Surrogate-model predictions

cubic Ca(100) covered by cubic HfN(100)
functional: ML-estimated r2SCAN+rVV10
work of interfacial separation: 0.97 J/m^2

rhombohedral RbLuSe2(0001) covered by hexagonal Ti2InN(0001)
functional: ML-estimated r2SCAN+rVV10
remark: this method failed a lab check: work of separation
work of interfacial separation: 0.38 J/m^2

monoclinic As2Te3(001) covered by tetragonal Hf3Si2(111)
functional: ML-estimated r2SCAN+rVV10
remark: this method failed a lab check: work of separation
work of interfacial separation: 2.64 J/m^2

cubic InP(110) covered by hexagonal NbN(10-10)
functional: ML-estimated r2SCAN+rVV10
remark: this method failed a lab check: work of separation
work of interfacial separation: 0.54 J/m^2